Surrogate-model predictions

* monoclinic HfO2, B on Hf's site next to W on Hf's site: ML-HSE06 (remark: shallow levels aren't counted) transition level above valence band (+2/+1) 0.54 eV